crystal  space group  case  method  remark  result
Ba₇Rh(BO₃)₆  #148  -  ML-r²SCANh  -  predicted electronic band gap 1.5 eV
Pt  Fm-3m  dilute P solute  ML-DFT (r2SCAN)  -  enthalpy of solution from the pure element 0.4 eV
CrCoRh₂  #123  -  ML-DFT (r2SCAN)  -  ΔHf -0.1 eV/atom
NbRh₃Pd₂  #61  -  ML-DFT (r2SCAN)  -  ρ(300 K) 24 uOhm cm
DyBeSi₂  #137  (001) surface  ML-DFT (r2SCAN)  -  E_vac − EF 4.2 eV
TlSbH₂O₂F₄  #8  (101̄) surface, from the bulk band edges  ML-hybrid DFT (HSE06)  -  ionisation energy 8.1 eV
MgB₁₂N₂  #74  300 K  ML-DFT (r2SCAN)  -  isotope-pure lattice thermal conductivity (LTC) 32 W/(m K)
ZrF₂  #194  -  ML-HSE06, on the structure from r²SCAN+D4  -  high-frequency dielectric constant (HSE06) 6.1
Sc10Ga2Pd45Pt3  P4/mmm  -  ML-hybrid DFT (HSE06)  -  predicted electronic band gap 0.0 eV
rock-salt MgO (100) with a cubic Co₂MnSi (110) overlayer  -  -  ML-r²SCAN+rVV10 with HSE06 band edges  this method failed a lab check  Schottky barrier Φn 3.6 eV
β-Ga₂O₃ (001)–WIr interface  -  -  ML-DFT (r2SCAN)  -  interface energy 2.3 J m⁻²
ZrFeSi  #38  (010) surface  ML-DFT (r2SCAN)  -  E_vac − EF 3.8 eV